At the ML-DFT-r2SCAN level, an isolated Pt impurity in copper shows a solution enthalpy referenced to the pure solute element of -0.6 eV.
According to ML-DFT-r2SCAN, an isolated Sb impurity in zirconium (space group P6_3/mmc, No. 194) has a solution enthalpy referenced to the pure solute element of -1.5 eV.
According to ML-DFT-r2SCAN, an isolated Cu impurity in iridium (space group Fm-3m, No. 225) has a solution enthalpy referenced to the pure solute element of 0.5 eV.
At the ML-r²SCAN+rVV10 level, an isolated Ir impurity in elemental bismuth (space group R-3m, No. 166) shows a solution enthalpy referenced to the pure solute element of 1.9 eV.